Au$_{4}$HgGe$_{2}$S$_{7}$ [Cc], neutral S-site vacancy ($\mathrm{V_{S}}$), S-rich growth conditions by ML-r2SCAN → E$_{form}$ 1.14 eV
Cu4GaSc [P-1], neutral Cu vacancy, Cu-rich by ML-r2SCAN → E$_{form}$ 0.75 eV
TaWBC [Cmcm], neutral B-site vacancy ($\mathrm{V_{B}}$), B-rich growth conditions by ML-r2SCAN → E$_{form}$ 0.95 eV
LuPtSe3 [P-31c], neutral Se vacancy, Se-rich by ML-HSE06+D3 → E$_{form}$ 2.07 eV
SrSiS$_{3}$ [Pnma], neutral Sr-site vacancy ($\mathrm{V_{Sr}}$), Sr-rich growth conditions by ML-r2SCAN → E$_{form}$ 7.28 eV
(SbH$_{3}$)(H$_{2}$O)$_{3}$(Sb$_{4}$O$_{4}$)$_{4}$ [P1], neutral Sb-site vacancy ($\mathrm{V_{Sb}}$), Sb-rich growth conditions by ML-r2SCAN+rVV10 → E$_{form}$ 1.03 eV
Li$_{3}$(O$_{2}$)F [P6$_{3}$/mmc], neutral O-site vacancy ($\mathrm{V_{O}}$), O-rich growth conditions by ML-r2SCAN → E$_{form}$ 0.79 eV
Mg8FeTi31N40 [P4/m], neutral N vacancy, N-rich by ML-r2SCAN → E$_{form}$ 0.86 eV
RaAc$_{5}$Te$_{8}$ [I$\bar{4}$], neutral Te-site vacancy ($\mathrm{V_{Te}}$), Te-rich growth conditions by ML-r2SCAN+rVV10 → E$_{form}$ 3.91 eV
Ba$_{16}$Ge$_{3}$As$_{2}$O$_{7}$ [P1], neutral O-site vacancy ($\mathrm{V_{O}}$), O-rich growth conditions by ML-r2SCAN+rVV10 → E$_{form}$ 6.42 eV
Ba$_{2}$WO$_{5}$ [Pnma], neutral W-site vacancy ($\mathrm{V_{W}}$), W-rich growth conditions by ML-r2SCAN → E$_{form}$ 13.80 eV
Ta$_{3}$AlSn [Cmcm], neutral Al-site vacancy ($\mathrm{V_{Al}}$), Al-rich growth conditions by ML-r2SCAN → E$_{form}$ 2.69 eV
ordered ZnSe$_{0.2}$S$_{0.8}$ [I$\bar{4}$], neutral S-site vacancy ($\mathrm{V_{S}}$), S-rich growth conditions by ML-r2SCAN+rVV10 → E$_{form}$ 4.09 eV
Zr$_{5}$Ti$_{10}$Nb$_{3}$C$_{3}$N$_{7}$ [Cmm2], neutral N-site vacancy ($\mathrm{V_{N}}$), N-rich growth conditions by ML-r2SCAN → E$_{form}$ 4.07 eV
YAu$_{4}$Sn$_{6}$ [I$\bar{4}$2m], neutral Sn-site vacancy ($\mathrm{V_{Sn}}$), Sn-rich growth conditions by ML-r2SCAN → E$_{form}$ 0.24 eV
strontium metaniobate [Pbcn], neutral Sr-site vacancy ($\mathrm{V_{Sr}}$), Sr-rich growth conditions by ML-r2SCAN → E$_{form}$ 11.37 eV
C$_{6}$H$_{9}$Br$_{2}$IN$_{2}$ [P$\bar{1}$], neutral H-site vacancy ($\mathrm{V_{H}}$), H-rich growth conditions by ML-r2SCAN → E$_{form}$ 1.73 eV
sodium cobalt oxide (NaCo2O4) [Pmmn, No. 59], neutral Na vacancy, Na-rich by ML-r2SCAN+U → E$_{form}$ 3.78 eV
Li$_{2}$HgGeTeSe$_{3}$ [Cm], neutral Li-site vacancy ($\mathrm{V_{Li}}$), Li-rich growth conditions by ML-r2SCAN+rVV10 → E$_{form}$ 2.60 eV
Ca$_{2}$Al$_{6}$O$_{11}$ [C2/m], neutral O-site vacancy ($\mathrm{V_{O}}$), O-rich growth conditions by ML-r2SCAN → E$_{form}$ 6.68 eV
LiVO2(OH)2 [P1], neutral H vacancy, H-rich by ML-r2SCAN → E$_{form}$ 3.11 eV
La$_{3}$AlSc$_{4}$O$_{12}$ [Pm], neutral O-site vacancy ($\mathrm{V_{O}}$), O-rich growth conditions by ML-r2SCAN → E$_{form}$ 6.82 eV
Rb$_{7}$Nb$_{8}$O$_{24}$ [R3m], neutral O-site vacancy ($\mathrm{V_{O}}$), O-rich growth conditions by ML-r2SCAN → E$_{form}$ -0.30 eV
Sr$_{2}$Ca$_{4}$Ir$_{3}$O$_{12}$ [P$\bar{6}$m2], neutral Ir-site vacancy ($\mathrm{V_{Ir}}$), Ir-rich growth conditions by ML-r2SCAN → E$_{form}$ 2.10 eV